| compound | space group | functional | ratio of bulk modulus to shear modulus |
|---|---|---|---|
| CdMg₂F₆ | P6₃ | ML-r²SCAN+U | 2.38 |
| Sb2O5 | C2/c | ML-r2SCAN | 1.89 |
| BiCuAl₂ | P4/mmm | ML-r2SCAN | 3.67 |
| Sr₃As₄Ge₄ | C2/m | ML-r2SCAN | 1.83 |
| Sr₄La₂Ag₃Pd₃ | I4/m | ML-r2SCAN | 2.73 |
| Li₄GaSbO₆ | C2 | ML-r2SCAN | 1.54 |
| YAg₄In | F4̄3m | ML-r2SCAN | 2.33 |
| Hf₄PtCu | P4/mmm | ML-r2SCAN | 2.38 |
| CaNi₂F₆ | P3̄1m | ML-r²SCAN+U | 2.45 |
| Sn₂MnZrS₅ | Cmc2₁ | ML-r²SCAN+rVV10 | 1.55 |
| CrTi₅ | Cmmm | ML-r2SCAN | 2.31 |
| Pt₉Au₂Zn | Pm | ML-r2SCAN | 4.39 |
| Sc₉Ga₃Pd₄Pt₈ | I4mm | ML-r2SCAN | 3.22 |
| Ti₄GaC₂As | P6̄m2 | ML-r2SCAN | 1.59 |
| Co₂VSe₄ | P4̄2m | ML-r²SCAN+rVV10 | 1.67 |
| Ge₂SbSe₃ | P2₁/m | ML-r²SCAN+rVV10 | 1.76 |
| LaGa4Pd5 | P4/mmm | ML-r2SCAN | 3.92 |
| TiMn8Ir5 | Cmmm | ML-r2SCAN | 1.72 |
| Li₇B₂Pd₂Pb₂ | P3̄m1 | ML-r2SCAN | 1.78 |
| RbCr₃S₅ | C2/m | ML-r2SCAN | 1.57 |
| V2Te9 | C2/c | ML-r²SCAN+rVV10 | 2.03 |
| CaFe₂As₆ | Pmmm | ML-r2SCAN | 1.38 |
| Ag₂SbGaS₄ | I4̄2m | ML-r²SCAN+rVV10 | 4.76 |
| Sr₅Sn₂As₆ | Pbam | ML-r²SCAN+rVV10 | 1.66 |
| Y₂Ir₄PtZn₃ | P4̄m2 | ML-r2SCAN | 4.52 |
| Ag₂CuSbTe₄ | I4̄2m | ML-r²SCAN+rVV10 | 3.99 |
| ordered Ba₀.₅Sr₀.₅AgSeF | P4mm | ML-r2SCAN | 2.17 |
| YRh2Sb2 | R-3m | ML-r²SCAN+rVV10 | 3.90 |
| Y4RuSi3 | P4/mmm | ML-r2SCAN | 1.95 |
| MoIr₂Ru₁₄C₃₅O₇ | P3̄m1 | ML-r2SCAN | 1.71 |
| Rb₂Co₃S₄ | Ibam | ML-r²SCAN+rVV10 | 1.76 |
| Ba2Mg7Ta3As2N9 | C2/m | ML-r2SCAN | 1.73 |